Estimates for ideal, clean interfaces

Calculations on a Ti₃O(101̄0) (P3̄1c)/TiB₂(0001) (P6/mmm) junction with ML-predicted r²SCAN+rVV10 yield an ideal work of separation (W_sep) of 5.3 J m-2.
Calculations on an YB₆(110) (Pm3̄m)/RbF(100) (Fm3̄m) junction with ML-predicted r²SCAN+rVV10 (remark: this method failed a lab check: work of separation) yield an ideal work of separation (W_sep) of 1 J m-2.